## Cl₁₆Li₂Na₁₂Pt in F4̄3m, #216
ML-r2SCAN results
electron effective mass: 6 m_e

## GeMn₂ in Fm3̄m, #225, sulfur on the germanium site (SGe), under the most favorable growth conditions for the defect
ML-r2SCAN with HSE06 band edges results
remark: further charges may be stable
formation energy with Fermi level in mid gap: 1.7 eV